Predictions of a model fitted to DFT for materials that may not exist:

[ML-r2SCAN, against HSE06's band edges] Mg2Si in Fm-3m, interstitial Cu: deepest defect level measured from the nearest band edge = 0.086 eV
[ML-r2SCAN, against HSE06's band edges] Ti3Sb2(PO4)6 in R3, interstitial H: deepest defect level measured from the nearest band edge = 1.15 eV
[ML-r2SCAN, against HSE06's band edges] InYN2 in Pna21, orthorhombic, iron substituting for yttrium (Fe_Y): deepest defect level measured from the nearest band edge = 0.72 eV
[ML-r2SCAN+rVV10, against HSE06's band edges] anti-K2NiF4-type Bi2Ca4O, boron interstitial (B_i): deepest defect level measured from the nearest band edge = 0.50 eV
[ML-r2SCAN, against HSE06's band edges] BeSi4O9 in P42, tetragonal, indium substituting for beryllium (In_Be): deepest defect level measured from the nearest band edge = 2.55 eV
[ML-r2SCAN, against HSE06's band edges] GaP in P63mc, hexagonal, manganese substituting for gallium (Mn_Ga): deepest defect level measured from the nearest band edge = 0.454 eV
[ML-r2SCAN, against HSE06's band edges] CaSiP2 in P41212, tetragonal, hafnium substituting for silicon (Hf_Si): deepest defect level measured from the nearest band edge = 0.392 eV
[ML-r2SCAN, against HSE06's band edges] CaZnOS in P63mc, N on O's site: deepest defect level measured from the nearest band edge = 1.47 eV
[ML-r2SCAN, against HSE06's band edges] Zn11Cs8GeS16 in P1, triclinic, sodium substituting for zinc (Na_Zn): deepest defect level measured from the nearest band edge = 1.25 eV
[ML-r2SCAN+rVV10, against HSE06's band edges] LiSe in Pnma, orthorhombic, arsenic substituting for selenium (As_Se): deepest defect level measured from the nearest band edge = 0.63 eV
[ML-r2SCAN, against HSE06's band edges] TiZr3O8 in I-42m, tetragonal, chlorine interstitial (Cl_i): deepest defect level measured from the nearest band edge = 2.28 eV
[ML-r2SCAN+rVV10, against HSE06's band edges] ZnCrO4 in I-4, P on Cr's site: deepest defect level measured from the nearest band edge = 1.55 eV
[ML-r2SCAN+rVV10, against HSE06's band edges] In2Se5 in C2/m, Mn on In's site: deepest defect level measured from the nearest band edge = 0.55 eV
[ML-r2SCAN, against HSE06's band edges] SrSe in Fm-3m, cubic, lithium substituting for strontium (Li_Sr): deepest defect level measured from the nearest band edge = 0.463 eV
[ML-r2SCAN, against HSE06's band edges] FeTe2 in Pnnm, orthorhombic, manganese substituting for iron (Mn_Fe): deepest defect level measured from the nearest band edge = 0.389 eV
[ML-r2SCAN, against HSE06's band edges] Pb2MgO5 in Cmcm, orthorhombic, indium substituting for lead (In_Pb): deepest defect level measured from the nearest band edge = 0.67 eV
[ML-r2SCAN+rVV10, against HSE06's band edges] As2TeS2 in P21/c, monoclinic, hydrogen interstitial (H_i): deepest defect level measured from the nearest band edge = 0.57 eV
[ML-r2SCAN+rVV10, against HSE06's band edges] BN in P63/mmc, hexagonal, iron substituting for boron (Fe_B): deepest defect level measured from the nearest band edge = 1.98 eV
[ML-r2SCAN, against HSE06's band edges] ScF3 in Pnma, orthorhombic, magnesium substituting for scandium (Mg_Sc): deepest defect level measured from the nearest band edge = 2.16 eV
[ML-r2SCAN, against HSE06's band edges] MgBe6Cd2S9 in Fdd2, P on S's site: deepest defect level measured from the nearest band edge = 1.53 eV
[ML-r2SCAN, against HSE06's band edges] Sr2GeO4 in Pna21, orthorhombic, hydrogen interstitial (H_i): deepest defect level measured from the nearest band edge = 1.52 eV
[ML-r2SCAN, against HSE06's band edges] Si in Cmcm, orthorhombic, substitutional magnesium atom (Mg_Si): deepest defect level measured from the nearest band edge = 0.373 eV
[ML-r2SCAN, against HSE06's band edges] SiS2 in I-42d, tetragonal, phosphorus substituting for sulfur (P_S): deepest defect level measured from the nearest band edge = 1.93 eV
[ML-r2SCAN+rVV10, against HSE06's band edges] ZrSnO3 in R-3, Lu on Zr's site: deepest defect level measured from the nearest band edge = 0.369 eV